## As₂Te₃(201) grown on YOF(0001)
ML-r2SCAN+rVV10 results
remark: this method failed a lab check
W_sep: 0.2 J m⁻²

## As₂SO₆(001) grown on hexagonal GaN(101̄0)
ML-r2SCAN+rVV10 results
remark: this method failed a lab check
W_sep: 0.6 J m⁻²

## NdMg₂(110) grown on Ni(110)
ML-r2SCAN+rVV10 results
remark: this method failed a lab check
W_sep: 3.4 J m⁻²

## Pnnm RuSb2(110) on I-42d ZnSiAs2(110)
ML-r2SCAN+rVV10 results
remark: this method failed a lab check
W_sep: 0.9 J m⁻²